Approximate values: calculated results with some random noise added.

This section concerns K in Pt at 800 K, whose grain boundary segregation free energy in approximate DFT-r2SCAN is -1.22 eV.
Question: For Al on Hf's site next to N on O's site in HfZrO4 (Pc, an ordered alloy), what is the binding energy for neutral pair from neutral constituents (energy released on pairing) in approximate DFT-HSE06? Answer: about 1.9 eV.
The approximate DFT-HSE06 data give the solute segregation energy ΔE<sub>seg</sub> referenced to a bulk-like site in Si for substitutional Pb on the Si site at the GaP/Si(001) interface (1.69×10¹⁴ atoms/cm²) as about -0.05 eV.
If approximate DFT-r2SCAN is used for Ni3Mo on amorphous HfO2 (remark: a learned potential made the glass), the resulting work of separation with slabs frozen at the interface geometry is about 1.84 J/m2.
The table lists the approximate DFT-r2SCAN highest transition state energy for dopant hopping for migration of the N<sub>O</sub>–V<sub>O</sub> pair in cubic yttrium(III) oxide (Ia-3, bixbyite, q = +1) as 1.41 eV.
Applied to Ga for Si in plane 1 (site 2, with 1 Ti, 1 Ge and 3 Si as neighbours) at a contact of amorphous Ti0.50(Si,Ge)0.50 on Si0.5Ge0.5, wide sample 9, approximate r2SCAN (VASP, relaxed, datasets: semicore) gives the Φ<sub>Bn</sub> shift as about 0.0 eV.
In the case of the vacancy–hafnium complex (V<sub>O</sub>–Hf<sub>Zr</sub>) in monoclinic zirconium oxide (P2<sub>1</sub>/c), the E(d = 4.31 Å) − E(nearest pair) for q = +2 (lowest found) from approximate DFT-r2SCAN is 0.35 eV.
Within the approximate DFT-r2SCAN approximation, the E<sub>m</sub> along [0 0 1] for migration of the Hf<sub>Ti</sub>–V<sub>Ti</sub> pair in tetragonal titania (P4<sub>2</sub>/mnm, rutile, q = -4) takes the value about 2.38 eV.
Approximate DFT-HSE06 bulk-to-interface segregation energy ΔE<sub>seg</sub> (GaAs bulk reference) for Mg in place of Al or Ga at the interface of Al0.5Ga0.5As on GaAs(001) (1.56×10¹⁴ per cm²): 0.0 eV.
Result for migration of the Ti<sub>Sn</sub>–V<sub>Sn</sub> pair in tetragonal stannic oxide (P4<sub>2</sub>/mnm, rutile, q = -4), approximate DFT-r2SCAN level, highest transition state energy for dopant hopping: about 2.53 eV.
The approximate DFT-HSE06 value of the metastable (-/2-) CTL above the VBM for the strontium–scandium complex (Sr<sub>Hf</sub>–Sc<sub>Hf</sub>) in ferroelectric orthorhombic hafnium dioxide is about 2.3 eV.
At the approximate DFT-r2SCAN level, the three-dimensional diffusion barrier (upper limit) for silver interstitial migration in tetragonal germanium oxide (P4<sub>2</sub>/mnm, rutile, q = +2, unpaired electrons: 1) is about 1.71 eV.
The solute-vacancy binding energy (positive when binding is favorable) for migration of the Ti<sub>Ta</sub>–V<sub>Ta</sub> pair in cubic tantalum metal (Im-3m, bcc), according to approximate DFT-r2SCAN, is about 0.16 eV.
When Zn substituting for Ge or Si at the Si/Si<sub>0.75</sub>Ge<sub>0.25</sub>(001) interface (1.66×10¹⁴ atoms/cm²) (remark: the alloy is an ordered stand-in) is treated with approximate DFT-HSE06, the partitioning energy (bulk Si minus bulk Si<sub>0.75</sub>Ge<sub>0.25</sub>) is 0.3 eV.
With the approximate HSE06 + SOC functional, the bulk-to-site segregation energy for B_Si at the a-Ti<sub>0.50</sub>(Si,Ge)0.50/Si<sub>0.5</sub>Ge<sub>0.5</sub> contact (sample 13, plane 2, site 1, neighbours: 1 Ge, 3 Si) works out to about -0.5 eV.
With approximate r2SCAN+rVV10, the ideal work of separation for tetragonal HfO<sub>2</sub> (001) on top of tetragonal LiOH (001) is about 0.59 J/m2.
The E<sub>a</sub> for diffusion that approximate DFT-r2SCAN assigns to Cr migration by the vacancy mechanism in Nb (Im-3m, bcc, on Nb's site, paired with a vacancy of Nb) is 3.66 eV.
Density functional theory with approximate PBE0 puts the (0/-) CTL below the CBM for the silicon–carbon complex (Si<sub>B</sub>–C<sub>B</sub>) in c-boron nitride (remark: at or just beyond a band edge in HSE06) at about 0.2 eV.
